Compound & Space group & Case & Functional & Remark & Result \\
\hline
AgZn2AlGeS5 & Cc & (010)-oriented surface & ML-DFT-r2SCAN & - & ionization potential 5.8 eV \\
Gd3Y13O24 & P1 & - & ML-DFT-r2SCAN & - & electron effective mass 0.6 m_e \\
Al3Mo/a-Al2O3 interface & - & - & ML-DFT-r2SCAN & a learned potential made the glass; this method failed a lab check & effective work function 3.7 eV \\
Mn2Ge3Se10S2 & Cm & at 300 kelvin & ML-r2SCAN+rVV10 & - & isotopically pure lattice thermal conductivity 2.8 W/(m K) \\
SbIr2 & Pnma & - & ML-r2SCAN, quasi-harmonic to first order & - & mean linear thermal expansion at 300 K by r2SCAN 9 10⁻⁶/K \\
V in Ti at 700 K & - & - & ML-DFT-r2SCAN & - & free energy of segregation to grain boundaries -0.2 eV \\
Rh2Sb/CdSe(000-1) Schottky junction & - & - & ML-r2SCAN with HSE06 band edges & this method failed a lab check & electron barrier 0.3 eV \\
melt-quenched amorphous (HfO2)0.93(MgO)0.07 & - & - & ML-r2SCAN+rVV10 & a learned potential made the glass & formation energy -3.7 eV/atom \\
WO3 & Pbcn & interstitial P, in the growth that favours it most & ML-r2SCAN with HSE06 band edges & further charges may be stable & formation energy with Fermi level in mid gap -2.5 eV \\
amorphous Ga9Ta17Se74 & - & - & ML-r2SCAN+rVV10 & a learned potential made the glass & density 5.6 g/cm³ \\
AuGeS & P2 & - & ML-r2SCAN+D4 & - & shear modulus 20 GPa \\
Ba12Mg2SnAs8Se4 & P2 & (100)-oriented surface & ML-DFT-r2SCAN & - & adsorption energy of Cl by r2SCAN -1.8 eV \\
SrZnZr & P6_3/mmc & neutral missing Sr atom (VSr), in the strontium-rich limit & ML-DFT-r2SCAN & - & formation energy 1.6 eV \\
ScAsSe2S2 & P-1 & - & ML-r2SCAN+rVV10 & without LO-TO splitting & highest zone-center phonon 411 cm-1 \\
Cu3Al4O8 & P21/c & - & ML-r2SCAN+U & - & formation energy -2.4 eV/atom \\
La6In3TeS15 & C2 & - & ML-r2SCAN+rVV10 & without LO-TO splitting & highest zone-center phonon 353 cm-1 \\